## monoclinic Au6GdO12Tm in C2/c, monoclinic
ML-HSE06, on the structure from HSEsol results
high-frequency dielectric constant (HSE06): 5.57

## orthorhombic F4FeMg in Cmmm, orthorhombic
ML-r2SCAN+U and HSE06 results
optical permittivity ε_opt: 2.11

## tetragonal Cu2Li2S4Ti in I-42m, tetragonal
ML-r2SCAN results
optical permittivity ε_opt: 5.83

## monoclinic LiNbO3 in P2/c, monoclinic
ML-r2SCAN results
optical permittivity ε_opt: 4.30

## HgIn2Se2O2 in R-3m
ML-HSE06 results
optical permittivity ε_opt: 6.36

## Sr2Ca3Al5B5O20 in C2/c
ML-r2SCAN results
electronic dielectric permittivity ε_el (r2SCAN meta-GGA): 2.70

## CoWTeO6 in P21212
ML-r2SCAN+U+rVV10 and HSE06 results
optical permittivity ε_opt: 4.52

## rhombohedral AgAlGeSe4 in R3c, rhombohedral
ML-r2SCAN results
optical permittivity ε_opt: 6.06

## Zr2Co2SnTe in I-42d
ML-r2SCAN results
electronic dielectric permittivity ε_el (r2SCAN meta-GGA): 18.1

## CsGdMnBi3S8 in Cmcm
ML-HSE06 results
optical permittivity ε_opt: 7.81

## NaLiMgSiTe4 in Pc
ML-r2SCAN results
optical permittivity ε_opt: 5.19

## tetragonal Ho2MgO6Ti in I4_1/acd, tetragonal
ML-r2SCAN results
optical permittivity ε_opt: 4.13

## orthorhombic BeMgS2 in Pna2_1, orthorhombic
ML-B3LYP results
optical permittivity ε_opt: 4.21

## cubic GaIn3P4 in P-43m, cubic
ML-HSE06 results
optical permittivity ε_opt: 9.1

## rhombohedral KO3Sb in R-3, rhombohedral
ML-r2SCANh results
optical permittivity ε_opt: 2.91

## YAlCF2 in P3m1
ML-r2SCAN results
optical permittivity ε_opt: 5.02

## orthorhombic Se4SrTb2 in Pnma, orthorhombic
ML-r2SCAN results
electronic dielectric permittivity ε_el (r2SCAN meta-GGA): 6.27

## hexagonal Co3InSe6Tb in P6_3mc, hexagonal
ML-r2SCAN and r2SCAN+rVV10 results
optical permittivity ε_opt: 10.5

## orthorhombic Al2H3HgP3Te in Cmc2_1, orthorhombic
ML-HSEsol results
optical permittivity ε_opt: 6.53

## orthorhombic CaMg2O12Se2Te in Pnma, orthorhombic
ML-HSE06 results
optical permittivity ε_opt: 2.90

## rhombohedral NdRbS2 in R-3m, rhombohedral
ML-r2SCAN results
optical permittivity ε_opt: 4.53

## triclinic Hf3Mn2O8 in P-1, triclinic
ML-HSE06 results
optical permittivity ε_opt: 3.99

## triclinic Al2As4In3LiTe2 in P-1, triclinic
ML-r2SCAN results
electronic dielectric permittivity ε_el (r2SCAN meta-GGA): 8.8

## K3B6O10Cl in R3m
ML-r2SCAN results
optical permittivity ε_opt: 2.44